According to ML-r²SCAN, amorphous B28N33P16O23 at 2.419 g/cm³ (remark: a learned potential made the glass) has a static dielectric constant of 5.8.
According to ML-r²SCAN, amorphous Se₀.₆₉Ti₀.₂₃Si₀.₀₈ (remark: a learned potential made the glass) has a static dielectric constant of 14.
At the ML-r²SCAN level, amorphous Sn₀.₃₈La₀.₃₃In₀.₂₉O₁.₆₉ (remark: a learned potential made the glass) shows a static dielectric constant of 18.
According to ML-r²SCAN, amorphous indium tin zinc oxide (Sn/(In+Sn+Zn) = 0.32, Zn/(In+Sn+Zn) = 0.26) (remark: a learned potential made the glass) has a static dielectric constant of 15.
At the ML-r²SCAN level, amorphous zirconium hafnium oxynitride (Zr₀.₉₁Hf₀.₀₉O₁.₇₆₉N₀.₁₅₄) (remark: a learned potential made the glass) shows a static dielectric constant of 25.
At the ML-r²SCAN level, amorphous Zn31In31Ga26Al12 oxide (remark: a learned potential made the glass) shows a static dielectric constant of 13.
At the ML-r²SCAN level, amorphous aluminum boron silicon oxynitride (Al₀.₃₇B₀.₃₇Si₀.₂₆O₀.₉₃₇N₀.₄₆₂) (remark: a learned potential made the glass) shows a static dielectric constant of 6.4.
At the ML-r²SCAN level, amorphous Sn₀.₄₈In₀.₂₆Ge₀.₂₆O₁.₈₇ (remark: a learned potential made the glass) shows a static dielectric constant of 14.